1. palmierite-type Sr3V2O8 (01-12) on a hexagonal perovskite Ba5Nb4O15 (0001) substrate: ML-r2SCAN+rVV10 (remark: this method failed a lab check) work of separation 0.9 J/m^2
2. hexagonal TaSi2 (10-11) on a trigonal SrMg2Bi2 (0001) substrate, fit 2: ML-r2SCAN+rVV10 (remark: this method failed a lab check) work of separation 1.3 J/m^2
3. cubic Ge (110) on a cuprite Cu2O (111) substrate, fit 2: ML-r2SCAN+rVV10 (remark: this method failed a lab check) work of separation 1.6 J/m^2
4. tetragonal PbTiO3 (100) on a hexagonal Sc2O2S (0001) substrate: ML-r2SCAN+rVV10 (remark: this method failed a lab check) work of separation 1.3 J/m^2
5. R-3m CuGaO2(01-12) on Pnnm CaCl2(100): ML-r2SCAN+rVV10 (remark: this method failed a lab check) work of separation 0.5 J/m^2
6. Imma BaAg2(112) on P63/mmc La(0001): ML-r2SCAN+rVV10 (remark: this method failed a lab check) work of separation 1.4 J/m^2
7. tetragonal NbAs (101) on a hexagonal PdTe (10-10) substrate: ML-r2SCAN+rVV10 (remark: this method failed a lab check) work of separation 1.8 J/m^2
8. Fm-3m NaF(100) on P-6m2 InSe(0001): ML-r2SCAN+rVV10 (remark: this method failed a lab check) work of separation 0.2 J/m^2
9. rhombohedral RbLuS2 (10-14) on an orthorhombic SrSi6N8 (010) substrate: ML-r2SCAN+rVV10 (remark: this method failed a lab check) work of separation 1.0 J/m^2
10. Fm-3m BaO(100) on Pnma SrHfO3(010), fit 2: ML-r2SCAN+rVV10 (remark: this method failed a lab check) work of separation 2.9 J/m^2
11. P2/c MgWO4(110) on P4/mmm NbIr(110): ML-r2SCAN+rVV10 (remark: this method failed a lab check) work of separation 2.2 J/m^2
12. cubic Cu3NbS4 (110) on a cubic NaBr (110) substrate: ML-r2SCAN+rVV10 (remark: this method failed a lab check) work of separation 0.6 J/m^2
13. tetragonal TaRu (101) on an antifluorite K2Te (111) substrate: ML-r2SCAN+rVV10 (remark: this method failed a lab check) work of separation 0.8 J/m^2
14. trigonal BaMg2As2 (0001) on a tetragonal MgF2 (110) substrate: ML-r2SCAN+rVV10 (remark: this method failed a lab check) work of separation 0.6 J/m^2
15. rhombohedral GeTe (11-20) on an orthorhombic BaZnOS (010) substrate: ML-r2SCAN+rVV10 (remark: this method failed a lab check) work of separation 0.4 J/m^2
16. B2 HoHg (100) on an orthorhombic BaPd (010) substrate: ML-r2SCAN+rVV10 (remark: this method failed a lab check) work of separation 1.4 J/m^2
17. Pnma Co2Si(001) on R-3m Bi2Se3(0001): ML-r2SCAN+rVV10 (remark: this method failed a lab check) work of separation 1.4 J/m^2
18. PbFCl-type LaSF (001) on a cubic Ar (111) substrate: ML-r2SCAN+rVV10 (remark: this method failed a lab check) work of separation 0.2 J/m^2
19. tetragonal Bi2O2Se (103) on a rhombohedral KLaTe2 (10-14) substrate: ML-r2SCAN+rVV10 (remark: this method failed a lab check) work of separation 0.7 J/m^2
20. full-Heusler Co2FeGa (110) on a SiC (110) [F-43m] substrate: ML-r2SCAN+rVV10 (remark: this method failed a lab check) work of separation 3.5 J/m^2
21. P42/ncm AuBr(001) on Cmcm YGe3(001): ML-r2SCAN+rVV10 (remark: this method failed a lab check) work of separation 0.5 J/m^2
22. P4/mmm NbIr(101) on P-4m2 HgCdTe2(100) [zincblende (110)]: ML-r2SCAN+rVV10 (remark: this method failed a lab check) work of separation 1.9 J/m^2
23. hexagonal NbSe2 (0001) on a cubic HfN (100) substrate: ML-r2SCAN+rVV10 (remark: this method failed a lab check) work of separation 2.1 J/m^2
24. hexagonal Ti (0001) on a tetragonal BaTe2 (100) substrate: ML-r2SCAN+rVV10 (remark: this method failed a lab check) work of separation 2.4 J/m^2